Estimated by a model fitted to DFT

F-43m BAs(111)B on P63/mmc K3As(10-10) | estimated r²SCAN+rVV10 | work per unit area to separate the interface into two free surfaces 1.23 J m⁻²